formula; space group; functional; result
strontium iron vanadium oxide (Sr3FeVO7); I4mm; ML-hybrid DFT (HSE06); electronic dielectric constant 4.88
lead zirconium oxide (Pb2ZrO5); P2_12_12_1; ML-hybrid DFT (HSE06); electronic dielectric constant 5.39
EuI3O9; P2_1/c; ML-hybrid DFT (HSE06); electronic dielectric constant 3.67
barium yttrium molybdenum oxide (Ba7Y2Mo5O22); C2/m; ML-r2SCAN+U and HSE06; electronic dielectric constant 5.17
GeSi38BC39P; P1; ML-DFT (r2SCAN); r2SCAN high-frequency relative permittivity 6.80
chromium hafnium copper oxide (CrHfCuO6); P4_2nm; ML-hybrid DFT (HSE06); electronic dielectric constant 8.5
Rb2NiAs2; Cmcm; ML-r2SCAN and r2SCAN+rVV10; electronic dielectric constant 7.50
Mg6ScGa(BO3)6; R-3; ML-r2SCANh; electronic dielectric constant 2.90